# Surrogate-model predictions for known or invented materials (not calculations)

glassy Ag-Ge-Sb (22 at.% Ge and 18 at.% Sb, balance Ag) / ML-r²SCAN+rVV10 (remark: a learned potential made the glass) / gravimetric density 8.26 g/cc
glassy lanthanum tin zinc oxide (La0.57Sn0.28Zn0.15O1.565) / ML-r²SCAN+rVV10 (remark: a learned potential made the glass) / gravimetric density 6.28 g/cc
amorphous Ti40Si38B22 oxide / ML-r²SCAN+rVV10 (remark: a learned potential made the glass) / gravimetric density 2.69 g/cc
melt-quenched amorphous Cu-La-Mo (22 at.% La and 17 at.% Mo, balance Cu) / ML-r²SCAN (remark: a learned potential made the glass) / gravimetric density 7.93 g/cc
glassy SiZrON (19.3 at.% Si, 17.8 at.% Zr, 40.3 at.% O and 22.6 at.% N) / ML-r²SCAN+rVV10 (remark: a learned potential made the glass) / gravimetric density 4.14 g/cc
amorphous Co66Li22P12 oxide / ML-r²SCAN+rVV10 (remark: a learned potential made the glass) / gravimetric density 4.40 g/cc
glassy zirconium titanium bismuth hafnium oxide (Zr0.78Ti0.1Bi0.09Hf0.03O1.955) / ML-r²SCAN+rVV10 (remark: a learned potential made the glass) / gravimetric density 5.84 g/cc
glassy Se-Ge-As (27 at.% Ge and 23 at.% As, balance Se) / ML-r²SCAN+rVV10 (remark: a learned potential made the glass) / gravimetric density 4.45 g/cc
glassy Zr-Se-As (34 at.% Se and 21 at.% As, balance Zr) / ML-r²SCAN+rVV10 (remark: a learned potential made the glass) / gravimetric density 5.84 g/cc
melt-quenched amorphous Co-Ta-B (24 at.% Ta and 24 at.% B, balance Co) / ML-r²SCAN (remark: a learned potential made the glass) / gravimetric density 11.53 g/cc
glassy CaSrON (29.8 at.% Ca, 25.4 at.% Sr, 24.2 at.% O and 20.6 at.% N) / ML-r²SCAN+rVV10 (remark: a learned potential made the glass) / gravimetric density 3.46 g/cc
melt-quenched amorphous Y-Hf-B-Mo (11 at.% Hf, 8 at.% B and 7 at.% Mo, balance Y) / ML-r²SCAN (remark: a learned potential made the glass) / gravimetric density 5.42 g/cc
amorphous Cu39Al47W14 / ML-r²SCAN (remark: a learned potential made the glass) / gravimetric density 7.46 g/cc
glassy S-Sr (22 at.% Sr, balance S) / ML-r²SCAN+rVV10 (remark: a learned potential made the glass) / gravimetric density 3.10 g/cc
glassy SiAlON (31.5 at.% Si, 7.4 at.% Al, 34.8 at.% O and 26.3 at.% N) / ML-r²SCAN+rVV10 (remark: a learned potential made the glass) / gravimetric density 2.77 g/cc
amorphous Fe62Si22Ta16 oxide / ML-r²SCAN+rVV10 (remark: a learned potential made the glass) / gravimetric density 5.00 g/cc
glassy SiCaON (35.7 at.% Si, 3.1 at.% Ca, 34.9 at.% O and 26.3 at.% N) / ML-r²SCAN+rVV10 (remark: a learned potential made the glass) / gravimetric density 2.69 g/cc
glassy silicon germanium aluminum phosphorus oxide (Si0.4Ge0.27Al0.23P0.1O1.935) / ML-r²SCAN+rVV10 (remark: a learned potential made the glass) / gravimetric density 2.77 g/cc
glassy S-In-Ge-Te (25 at.% In, 23 at.% Ge and 22 at.% Te, balance S) / ML-r²SCAN+rVV10 (remark: a learned potential made the glass) / gravimetric density 5.01 g/cc
glassy Te-Se-S-Ge (28 at.% Se, 16 at.% S and 13 at.% Ge, balance Te) / ML-r²SCAN+rVV10 (remark: a learned potential made the glass) / gravimetric density 4.69 g/cc
melt-quenched amorphous NbYOx (Nb:Y = 58:42) / ML-r²SCAN+rVV10 (remark: a learned potential made the glass) / gravimetric density 4.97 g/cc
amorphous S65Se35 / ML-r²SCAN+rVV10 (remark: a learned potential made the glass) / gravimetric density 2.80 g/cc
glassy S-Ga (16 at.% Ga, balance S) / ML-r²SCAN+rVV10 (remark: a learned potential made the glass) / gravimetric density 2.44 g/cc
amorphous Sn25Te75 / ML-r²SCAN+rVV10 (remark: a learned potential made the glass) / gravimetric density 5.96 g/cc